Compound	Symmetry	Functional	Effective hole mass [m_0]
orthorhombic Sr₂SmCu₂RhO₇	Ima2	ML-DFT (r2SCAN)	0.95